{"formula": "Li2SnN2", "sg": "I-42d", "case": "(110) surface", "xc": "ML-RPBE", "RPBE-calculated nitrogen adsorption energy ΔE_N* [eV]": 1.27}
{"formula": "calcium hafnate/BaSnxGe1−xO3 (x = 0.5) heterostructure, coherently strained to (001)-oriented KNbO3", "xc": "an ML model of a dielectric-dependent hybrid + SOC", "remark": "this method failed a lab check", "VBM of the first layer relative to the second layer [eV]": -0.18}
{"formula": "amorphous Si0.87La0.13O1.2N0.49", "xc": "ML-r2SCAN meta-GGA", "remark": "a learned potential made the glass", "formation energy per atom (ΔEf) [eV/atom]": -2.40}
{"formula": "LuZr4Nb4Te6Se8(20-21) slab", "sg": "P6_3/mmc", "xc": "ML-r²SCAN+rVV10", "work function [eV]": 4.45}